Approximate values: calculated results with some random noise added.

Density functional theory with approximate DFT-r2SCAN puts the E(solute at interface) − E(solute in bulk In$_{0.25}$Ga$_{0.75}$As) for Se_As at the In$_{0.25}$Ga$_{0.75}$As/GaAs(001) interface (incorporated dose: 1.56x10^14 at/cm2) at 0.07 eV.
Next is HfNBr on MoS2, where approximate r²SCAN+rVV10 with HSE06 band edges puts the conduction band offset ΔE$_{c}$ (positive if lower in MoS$_{2}$) at 0.3 eV.
We report the approximate DFT-r2SCAN strongest segregation energy for the S impurity in Ag at T = 500 K as -0.36 eV.
If you need the ΔE$_{m}$ for migration in the (0 0 1) plane for Hf interstitial migration in rhombohedral FOY (#166, q=+2, unpaired electrons: 2) (remark: If the spin changes on the way, to 0 unpaired electrons, the barrier in r2SCAN could be as low as 3.91 eV), approximate DFT-r2SCAN gives 3.82 eV.
In this work, the E$_{bind}$ (energy cost of separating the pair) for Ti$_{Si}$[0] + Va$_{Si}$[3−] -> (Ti$_{Si}$–Va$_{Si}$)[3−] for a Va$_{Si}$-Ti$_{Si}$ pair in 4H-CSi (remark: Ti_Si–v_Si can rearrange into a lower defect; v_Si can rearrange into a lower defect) at the approximate DFT-HSE06 level is 0.77 eV.
For reference, the approximate r²SCAN+rVV10 with HSE06 band edges conduction band offset ΔE$_{c}$ (positive if lower in WS$_{2}$) for MoTeSe on WS2 is -0.09 eV.
Checked the approximate DFT-r2SCAN free energy of solute segregation to grain boundaries for the Pt impurity in Cu at T = 500 K and got about -0.22 eV.
With approximate r²SCAN+rVV10, the ideal work of separation for Fm-3m CoSi2(110) on Cmc21 Bi2SiO5(100) (remark: this method failed a lab check: work of separation) is 1.5 J/m2.
Density functional theory with approximate DFT-r2SCAN puts the segregation energy from bulk Ge for O_i at the GaAs/Ge(001) heterointerface (incorporated dose: 0.78x10^14 at/cm2) (remark: a nearly equal site gives another shift) at about -0.08 eV.
In the case of the In$_{0.25}$Ga$_{0.75}$N/GaN(0001) heterojunction, the conduction band offset ΔE$_{c}$ (positive if lower in GaN) from approximate DFT-HSE06 is -0.64 eV.
Method: approximate DFT-HSE06; property: conduction band offset ΔE$_{c}$ (positive if lower in GaSb); structure: the InAs/GaSb(001) heterojunction; value: about -0.91 eV.
The approximate DFT-r2SCAN functional places the energy of segregation per defect for the W Σ5(310) GB with B inserted into cavity 1 at -4.52 eV.
System: a Ga$_{Si}$-Cl$_{C}$ pair in 4H-CSi (#186); functional: approximate DFT-HSE06; E(0/1−) - E$_{VBM}$: 3.08 eV.
For the E(2−/3−) - E$_{VBM}$ for an Y$_{Hf}$-Ti$_{Hf}$ pair in monoclinic HfO$_{2}$ (#14), the approximate DFT-HSE06 value is 5.68 eV.
As for cubic Cs$_{2}$GeF$_{6}$ (110) deposited on cubic C (110), the conduction band offset ΔE$_{c}$ (positive if lower in C) with approximate r²SCAN+rVV10 with HSE06 band edges comes out at about 0.4 eV.
Turning to Ge interstitial migration in bixbyite In$_{2}$O$_{3}$ (#206, q=+4) (remark: r2SCAN's barrier changed by -0.67 eV from the smaller supercell to the larger, so it may not be converged in the cell's size), the approximate DFT-HSE06 E$_{m}$ (3D) amounts to about 1.3 eV.
The short answer is that the approximate DFT-r2SCAN E(solute at interface) − E(solute in bulk Si$_{0.75}$Ge$_{0.25}$) for a substitutional S impurity (Ge or Si site) at the Si$_{0.75}$Ge$_{0.25}$-on-Si(110) interface (incorporated dose: 0.6x10^14 at/cm2) (remark: the alloy is an ordered stand-in) is 0.0 eV.
